{"formula": "AlAs/AlAsSb (93.75% Sb) heterostructure on GaSb(001)", "xc": "ML-HSE06 + SOC", "remark": "this method failed a lab check", "hole barrier from AlAs into AlAs0.0625Sb0.9375 [eV]": -0.39}
{"formula": "SrAg5(10-10) [P6/mmm]/Cs2S3(110) [Cmc2_1] interface", "xc": "ML-r2SCAN+rVV10 with HSE06 band edges", "remark": "this method failed a lab check", "φ_Bn [eV]": 0.94}
{"formula": "orthorhombic CaAu5Al7", "sg": "Imm2", "xc": "ML-r2SCAN", "predicted bandgap energy [eV]": 0.00}
{"formula": "hexagonal KNdF4 (20-21) surface", "sg": "P-6", "case": "from the bulk band edges", "xc": "ML-r2SCAN+rVV10", "remark": "4f levels left out", "IP [eV]": 8.55}
{"formula": "trigonal YbAl2As2", "sg": "P-3m1", "xc": "ML-r2SCAN", "B_0 [GPa]": 67}
{"formula": "orthorhombic NaGeSbTe3", "sg": "Imm2", "xc": "ML-r2SCAN+rVV10", "predicted bandgap energy [eV]": 0.33}
{"formula": "cubic ordered ZnTe0.25S0.75", "sg": "P-43m", "case": "S interstitial", "xc": "ML-r2SCAN with HSE06 band edges", "remark": "further charges may be stable", "(0/+) donor level above the valence band [eV]": 0.28}
{"formula": "monoclinic CsCdAsS3", "sg": "P2_1/c", "xc": "ML-r2SCAN+rVV10", "shear modulus G [GPa]": 9.6}
{"formula": "orthorhombic SrLaZn10", "sg": "Pmmm", "xc": "ML-r2SCAN", "predicted bandgap energy [eV]": 0.00}
{"formula": "orthorhombic CaMgGa4 (123) surface", "sg": "Immm", "xc": "ML-r2SCAN", "E_ads(S) from r2SCAN [eV]": -1.82}
{"formula": "cubic ordered Ga0.75Al0.25As", "sg": "P-43m", "case": "Cr-for-Ga substitution", "xc": "an ML model of the study of a defect (r2SCAN, against HSE06's band edges)", "remark": "further charges may be stable", "defect formation energy at mid-gap under the most favorable growth conditions [eV]": 1.37}
{"formula": "orthorhombic La4Mg2In6IrPt2 (110) surface", "sg": "Fmmm", "xc": "an ML model of the study of adsorption in HSE06 (starting from r2SCAN's structures)", "HSE06-calculated oxygen adsorption energy ΔE_O [eV]": -1.74}
{"formula": "Pd", "sg": "Fm-3m", "case": "dilute Ba solute", "xc": "ML-r2SCAN", "enthalpy of dissolution of the solute from its elemental form [eV]": 0.56}
{"formula": "interface between Zr3Si2 and diamond(100)", "xc": "ML-r2SCAN with HSE06 band edges", "remark": "this method failed a lab check", "φ_Bn [eV]": 3.95}
{"formula": "AlGaAs2–a-Zr0.6Y0.4O1.8 interface", "xc": "ML-r2SCAN with hybrid band edges", "remark": "a learned potential made the glass; this method failed a lab check", "electron barrier from AlGaAs2 into Zr0.6Y0.4O1.8 [eV]": 1.02}
{"formula": "monoclinic CsGaSe3", "sg": "P2_1/c", "xc": "ML-r2SCAN+rVV10", "conduction-band effective mass [m_0]": 1.53}
{"formula": "tetragonal TiAu", "sg": "P4/nmm", "case": "Au and Ti on each other's sites, charge: 0", "xc": "ML-r2SCAN", "close anti-site pair energy [eV]": 2.16}
{"formula": "FeIr", "sg": "Pm-3m", "case": "neutral Fe vacancy, Fe-rich", "xc": "ML-r2SCAN", "formation energy E_f [eV]": 1.59}
{"formula": "SnSe2(0001) [P-3m1]/LiCl(100) [Fm-3m]", "xc": "ML-r2SCAN+rVV10", "remark": "this method failed a lab check", "work of separation [J/m²]": 0.21}
{"formula": "rhombohedral Ba3InCrO6", "sg": "R-3c", "xc": "ML-r2SCAN+U", "hole effective mass [m_0]": 10.7}
{"formula": "LaCu2 on AlGaAs2(110)", "xc": "ML-r2SCAN", "interfacial energy [J/m²]": -0.97}
{"formula": "CsP2IrRh", "sg": "P-3", "xc": "ML-r2SCAN", "B_0 [GPa]": 63}
{"formula": "tetragonal LaAu2Si2", "sg": "I4/mmm", "xc": "ML-r2SCAN", "bulk resistivity at room temperature [μΩ-cm]": 17.5}
{"formula": "YZn2Au", "sg": "Fm-3m", "case": "Zn and Au on each other's sites, charge: 0", "xc": "ML-r2SCAN", "close anti-site pair energy [eV]": 0.29}